Neural-network predictions for materials that may not exist (not calculations):

Formula & Space group & Case & Functional & Ionization potential [eV] \\
\hline
W2Ta2O11 (01-1) & #2 & - & ML-r²SCAN+U+rVV10 & 8.22 \\
InCdBO4 (010) & #62 & - & ML-DFT-r2SCAN & 5.91 \\
InCuO2 (10-10) & #194 & - & ML-r²SCAN+U & 5.23 \\
Cs4CaBr6 & R-3c & (11-20) surface & ML-r²SCAN+rVV10 & 5.93 \\
RhAgO2 (0001) & #194 & - & ML-DFT-r2SCAN & 4.25 \\
W2ScN5 (11-23) & #160 & - & ML-DFT-r2SCAN & 5.33 \\
MnPbO2 (01-12) & #152 & - & ML-DFT-r2SCAN & 4.22 \\
TiNi2MgLi2O6 (100) & #12 & - & ML-DFT-r2SCAN & 4.82 \\